These calculated values have been blurred a little, so none is exact

[approximate HSE06] ferroelectric orthorhombic HfO2, nearest-neighbor pair of substitutional N on the O sublattice and a N_O substitution: position of the +1/-2 level above the VBM = 2.59 eV